Machine-learning estimates, not calculations

Interstitial cobalt (Coᵢ) diffusion in Al₂O₃ (aluminum(III) oxide) in No. 167 (corundum, 2+ charge state) was studied in ML-estimated hybrid DFT (HSE06), where its migration barrier equals 3.07 eV.
Within surrogate hybrid DFT (HSE06), Mn on Hf's site next to Mo on Hf's site in monoclinic HfO2 in P21/c is found to have an association energy (energy cost of separating the pair) for Mn_{Hf}⁰ + Mo_{Hf}²⁺ → (Mn_{Hf}–Mo_{Hf})²⁺ of 0.1 eV.
A boron atom occupying a silicon lattice site paired with fluorine in an interstitial position in 3C-carborundum was studied in estimated hybrid DFT (HSE06), where its association energy (energy cost of separating the pair) for B_{Si}⁻ + Fᵢ⁺ → (B_{Si}–Fᵢ)⁰ equals 1.98 eV.